Throughout this document, values are a machine-learned model's estimates of what the named functional would produce, not calculations or measurements. Some random noise has been added.

If you need the bulk-to-interface segregation energy for the In_Ge substitutional defect placed at the Ca$_{5}$Si$_{3}$-on-Ge(111) interface (remark: an idealized interface), surrogate r2SCAN gives about -0.76 eV.
In this work, the segregation energy (minimum dopant energy over interface sites minus its energy within the semiconductor) for an interstitial Mo atom at an interface site in the Pt$_{5}$Ga$_{3}$/Ge(100) stack (remark: an idealized interface) at the surrogate r2SCAN level is -2.0 eV.
Our surrogate r2SCAN estimate of the segregation energy for an interstitial vanadium atom at the NiGe/Si(110) interface (remark: an idealized interface) is about -2.1 eV.
Note that the surrogate r2SCAN interfacial segregation energy (energy at the preferred interface site, taking the semiconductor interior as zero) for one Cl atom in an interstitial position at the junction of YPb$_{2}$ (relaxed from COD 1523371) and Si(111) (remark: an idealized interface) is about -5.8 eV.
Turning to Te on the Si sublattice in the interfacial region of CaPb$_{3}$/Si(100) (remark: an idealized interface), the surrogate r2SCAN segregation energy amounts to -1.65 eV.
The surrogate r2SCAN prediction for the solute segregation energy (energy with the dopant at its preferred interface site less that with it in the semiconductor) of a substitutional P atom at the junction of ScIr$_{2}$ and SiGe(110) (remark: an idealized interface) is -0.9 eV.
The short answer is that the surrogate r2SCAN interface segregation energy for interstitial F at the plane of contact between YGe (CrB type) and Si(110) (remark: an idealized interface) is about -2.9 eV.
The surrogate r2SCAN value of the segregation energy (negative when the best interface site is more stable than a site inside the semiconductor) for a single Sn atom replacing Si at the buried interface of Rh$_{2}$Si-covered SiGe(100) (remark: an idealized interface) is -0.19 eV.
In surrogate r2SCAN, the segregation energy associated with the Ti$_{3}$Ga/Si(111) interface with one Ni atom in an interstitial position (remark: an idealized interface) is -1.4 eV.
The bulk-to-interface segregation energy that surrogate r2SCAN assigns to a substitutional Mg atom at the SiGe(100) face beneath a layer of YGa$_{6}$ (remark: an idealized interface) is -1.1 eV.
System: a single Fe interstitial at the plane of contact between Y$_{2}$Au (relaxed from COD 2018284) and Si(100) (remark: an idealized interface); functional: surrogate r2SCAN; segregation energy (minimum dopant energy over interface sites minus its energy within the semiconductor): -2.28 eV.
